Rough figures, taken from calculations and perturbed at random.

For the segregation energy relative to the bulk of the Al-doped a-Ti$_{0.33}$Si$_{0.67}$/Si contact (sample 3, dopant on Si site 1 in plane 2, with 4 Si neighbors), approximate r²SCAN (VASP, relaxed) yields about -0.5 eV.
The approximate dielectric-dependent hybrid + SOC functional places the barrier height for electrons going from Ca$_{0.5}$Pb$_{0.5}$TiO$_{3}$ to Sr$_{0.5}$Ca$_{0.5}$TiO$_{3}$ for Ca0.5Pb0.5TiO3/Sr0.5Ca0.5TiO3 on SrTiO3(001) (remark: this method failed a lab check: barrier for electrons) at about 0.16 eV.
Estimated barrier height for electrons going from SnSe$_{2}$ to Mo$_{0.75}$W$_{0.25}$S$_{2}$ for a Mo$_{x}$W$_{1-x}$S$_{2}$ (x = 0.75)/SnSe$_{2}$ van der Waals heterostructure (approximate r²SCAN+rVV10 with HSE06 band edges): about 1.0 eV.
The ε(0/+) − E$_{v}$ for fluorine incorporated on the carbon sublattice in 4H-CSi (No. 186), according to approximate HSE06, is about 2.81 eV.
Checked the approximate r²SCAN interfacial segregation energy relative to bulk In$_{0.5}$Ga$_{0.5}$As for Ge_Al, Ge_Ga or Ge_In at the In$_{0.5}$Al$_{0.5}$As/In$_{0.5}$Ga$_{0.5}$As(001) interface (at a coverage of 1.44 × 10¹⁴ atoms cm⁻²) and got about 0.08 eV.
Next is a-ZrO$_{2}$ with an Y$_{3}$Ba overlayer (remark: a learned potential made the glass), where approximate r²SCAN puts the rigid work of separation at 4.4 J m-2.
The predicted barrier height for holes going from PtSeTe to PbO for a PbO/PtSeTe van der Waals heterostructure (remark: this method failed a lab check: barrier for holes), using approximate r²SCAN+rVV10 with HSE06 band edges, is about 1.0 eV.
Entry for a ZrNCl/HfSeS van der Waals heterostructure (remark: this method failed a lab check: barrier for holes): approximate r²SCAN+rVV10 with HSE06 band edges barrier height for holes going from HfSeS to ZrNCl = about 1.12 eV.
Approximate HSE06 + SOC | the In$_{0.0625}$Al$_{0.4375}$Ga$_{0.5}$N–In$_{x}$Ga$_{1-x}$N (x = 0.125) heterointerface, (0001) orientation, at the in-plane lattice constant of GaN (remark: this method failed a lab check: barrier for holes) | barrier height for holes going from In$_{0.0625}$Al$_{0.4375}$Ga$_{0.5}$N to In$_{0.125}$Ga$_{0.875}$N | -0.27 eV
If you need the rigid work of separation for a-SiO$_{2}$ with a Pb overlayer (remark: a learned potential made the glass), approximate r²SCAN gives about 0.1 J m-2.
